# A fitted model's guesses for real and hypothetical materials

ML-r²SCAN run on amorphous Sb46Y30Al24 oxynitride with 8% N (remark: a learned potential made the glass) finished: formation energy = -2.52 eV atom⁻¹
ML-r2SCAN+rVV10 with HSE06 band edges run on YAlO3(100)/Sn(100) interface finished: n-type barrier height = 3.18 eV
ML-r²SCAN run on Ba2MnZn2Sb2O2 (I4/mmm) finished: average linear thermal expansion coefficient at 300 K = 17.1 ppm/K
ML-r2SCAN+rVV10 run on non-crystalline PZrOxNy (P:Zr = 54:46, O:N = 9:91) (remark: a learned potential made the glass) finished: Young's modulus E = 152 GPa
ML-HSE06 run on Ni3S2O8(TeO3) (C2/m), (001) facet, from the bulk band edges finished: IP = 7.96 eV
ML-r2SCAN+rVV10 run on Na3UNp3S8 (R-3m) finished: electron band mass = 1.71 mₑ
ML-HSE06 run on Cs2NbOF5 (I4mm) finished: estimated band gap = 6.43 eV
ML-r²SCAN run on Ga2AsSb(001)–ScRh3 interface finished: specific interfacial energy = -0.10 J/m2